1. Ga3Pd4Sn [I4/mmm]: ML-r2SCAN density 10 g/cm3
2. La$_2$SnOsO [I4/mmm]: ML-r2SCAN+rVV10 ε″ (interband, 2 eV) 13
3. ScTi$_{10}$NbGe$_4$ [Pmm2]: ML-r2SCAN N(E$_F$) 0.9 per eV per atom
4. Hf5Zn4In5Bi5 [P-3m1]: ML-r2SCAN optical dielectric constant (imaginary part, 633 nm) 27
5. Sn$_4$B$_4$Rh$_2$Au$_7$ [P2/m]: ML-r2SCAN B/G ratio 3.7
6. Ca2NiPtN [P4/mmm]: ML-r2SCAN optical dielectric constant (imaginary part, 633 nm) 17
7. SrLa$_2$O$_4$ [Cmcm]: ML-r2SCAN electron effective mass along c 1.2 m0
8. La$_2$MgGe [C2/m]: ML-r2SCAN optical dielectric constant (real part, 633 nm) -1